Estimated by a model fitted to DFT

Formula & System & Theory & Energy lowering upon pairing, K_B(-2) + S_As(+1) → K_B–S_As(-1) [eV] \\
\hline
cubic BAs & sulfur in place of one arsenic atom beside potassium at a boron site & estimated HSE06 & 2.2 \\